Estimated by a model fitted to DFT

crystal	space group	case	method	remark	result
zinc-blende InP	F-43m	Cd on In's site next to Sr on In's site	estimated HSE06 hybrid DFT	shallow levels aren't counted	(0/-2) defect level above the top of the valence band 0.41 eV
theta-Al2O3	-	interstitial F atom next to a Br substitutional on O	estimated HSE06 hybrid DFT	shallow levels aren't counted	(+3/+2) defect level above the top of the valence band 0.04 eV
alpha-quartz SiO2	-	interstitial H atom next to an interstitial Fe atom	ML-estimated HSE06 hybrid DFT	shallow levels aren't counted	(+2/+1) defect level above the top of the valence band 2.32 eV
HfO2	Pca21	In on Hf's site next to a vacancy of O	surrogate HSE06 hybrid DFT	shallow levels aren't counted	(-1/-2) defect level above the top of the valence band 5.45 eV
wurtzite GaN	-	Sr substitutional on Ga next to an Al substitutional on Ga	ML-estimated HSE06 hybrid DFT	shallow levels aren't counted	acceptor ionization energy (0/-1) 0.69 eV